Surrogate-model predictions

ML-r2SCAN+rVV10 gives TiN(100) [Fm-3m] on top of TiAl(001) [P4/mmm] an ideal work of separation (W_sep) of 2.87 J m-2. ML-r2SCAN+rVV10 gives Ba2Nb5O9(001) [P4/mmm] on top of Be(0001) [P6_3/mmc] an ideal work of separation (W_sep) of 1.55 J m-2. ML-r2SCAN+rVV10 predicts that LaCu2(0001) [P6/mmm] on top of CuPN2(100) [I-42d] (remark: this method failed a lab check: work of separation) has an ideal work of separation (W_sep) of 3.81 J m-2. ML-r2SCAN+rVV10 predicts that MgAg(110) [Pm-3m] on top of Ti3O(10-10) [P-31c] has an ideal work of separation (W_sep) of 2.29 J m-2. ML-r2SCAN+rVV10 predicts that AgBr(110) [Fm-3m] on top of K3AuO(110) [Pm-3m] has an ideal work of separation (W_sep) of 0.74 J m-2. ML-r2SCAN+rVV10 predicts that MoN(11-20) [P6_3mc] on top of BiGaO3(010) [Pcca] (remark: this method failed a lab check: work of separation) has an ideal work of separation (W_sep) of 1.47 J m-2. ML-r2SCAN+rVV10 predicts that Fm-3m LaH2(111) on Pm-3m BaMoO3(100) has an ideal work of separation (W_sep) of 2.02 J m-2. ML-r2SCAN+rVV10 predicts that Ce(111) on Nb2C(0001) (anti-CdI2 structure) (remark: this method has passed no lab check, and failed one on pairs that react) has a separation work of 3.35 J m-2. ML-r2SCAN+rVV10 predicts that P-3m1 MgI2(0001) on P21/m V2O5(001) has an ideal work of separation (W_sep) of 0.2 J m-2. ML-r2SCAN+rVV10 predicts that P63/mmc Er(10-10) on Pnnm FeP2(101) (remark: this method failed a lab check: work of separation) has an ideal work of separation (W_sep) of 3.78 J m-2. ML-r2SCAN+rVV10 predicts that SrTl(100) [Pm-3m] on top of HfN(100) [Fm-3m] has an ideal work of separation (W_sep) of 1.43 J m-2. ML-r2SCAN+rVV10 predicts that R-3m HgIn(11-20) on P42/mnm SnO2(101) (remark: this method failed a lab check: work of separation) has an ideal work of separation (W_sep) of 1.47 J m-2. ML-r2SCAN+rVV10 predicts that Li2O(111) [Fm-3m] on top of NiTiO3(0001) [R-3] has an ideal work of separation (W_sep) of 1.68 J m-2. ML-r2SCAN+rVV10 gives HoMg(100) [Pm-3m] on top of Ni3Se2(10-11) [R32] an ideal work of separation (W_sep) of 2.93 J m-2. ML-r2SCAN+rVV10 gives FeB(210) [Pnma] on top of Hf2S(0001) [P6_3/mmc] an ideal work of separation (W_sep) of 4.18 J m-2. ML-r2SCAN+rVV10 gives Zr2Se(010) [Pnnm] on top of Co(110) [Fm-3m] an ideal work of separation (W_sep) of 3.79 J m-2. ML-r2SCAN+rVV10 predicts that MgCu2(111) [Fd-3m] on top of CaCd2Sb2(10-11) [P-3m1] (remark: this method failed a lab check: work of separation) has an ideal work of separation (W_sep) of 1.53 J m-2. ML-r2SCAN+rVV10 gives LaPd3(110) [Pm-3m] on top of Sr3SiO(100) [Pnma] (remark: this method failed a lab check: work of separation) an ideal work of separation (W_sep) of 2.02 J m-2. ML-r2SCAN+rVV10 gives PtTe(0001) [R-3m] on top of NiSb(10-10) [P6_3/mmc] an ideal work of separation (W_sep) of 0.58 J m-2. ML-r2SCAN+rVV10 predicts that TcP3(100) [Pnma] on top of BiVO4(11-1) [C2/c] has an ideal work of separation (W_sep) of 0.64 J m-2. ML-r2SCAN+rVV10 gives Mo(110) [Im-3m] on top of NiMnSb(100) [F-43m] an ideal work of separation (W_sep) of 3.73 J m-2. ML-r2SCAN+rVV10 predicts that CaCl2(110) [Pnnm] on top of CsHgF3(110) [Pm-3m] has an ideal work of separation (W_sep) of 0.63 J m-2. ML-r2SCAN+rVV10 predicts that Ir(100) [Fm-3m] on top of VH2(110) [Fm-3m] has an ideal work of separation (W_sep) of 4.24 J m-2. ML-r2SCAN+rVV10 gives Y3TaO7(110) [C222_1] on top of CaMg2As2(0001) [P-3m1] an ideal work of separation (W_sep) of 1.11 J m-2.